Within ML-DFT (r2SCAN), Sr3Sc2TaN6 (space group C2/m) is found to have a C12 of 83 GPa.
trigonal Ag2Cu4AlCa2Sr2 (space group #156) was studied in ML-DFT (r2SCAN), where its imaginary part of the interband dielectric function at 1 eV equals 28.5.
orthorhombic Hf2Co2Ge3 (hafnium cobalt germanide) (space group #63) was studied in ML-DFT (r2SCAN), where its reflectance at a wavelength of 550 nm equals 48.4 %.
tetragonal Bi6Ti2SrSeO8 (space group #99) was studied in ML-DFT (r2SCAN), where its Young's modulus E equals 73 GPa.
monoclinic Ag2Cu4Na4S5O5 (space group #12) was studied in ML-r2SCAN+U+rVV10, where its energy by which FM order is favored over the best competing order equals -5 meV per magnetic atom.
monoclinic Rb2KLiO2 (rubidium potassium lithium oxide) (space group #5) was studied in ML-r2SCAN+rVV10, where its energy separation ΔE to the next valence band equals 0.014 eV.
Within ML-DFT (r2SCAN), tetragonal Ba6YCu3O11 (barium yttrium copper oxide) (space group #115) is found to have a gap to the next-higher conduction band of 0.02 eV.
Within ML-r2SCAN+U, Sr2InMoO6 (space group Cm) is found to have a c-axis hole effective mass of 4.6 m_e.
Within ML-r2SCAN+rVV10, rhombohedral Ga2Te2S (space group #166) is found to have a ν of 0.255.
Within ML-r2SCAN and HSE06, monoclinic La15HoO24 (lanthanum holmium oxide) (space group #5) is found to have a C33 of 183 GPa.
triclinic BaInH6 (barium indium hydride) (space group #2) (temp. 300 K) was studied in ML-DFT (r2SCAN), where its Γ_4ph as a percentage of Γ_total for heat-carrying phonons equals 14.8.
Sn12Te2SeS9 (space group Pm) was studied in ML-r2SCAN+rVV10, where its DOS effective mass m*_DOS (holes) equals 0.86 m_e.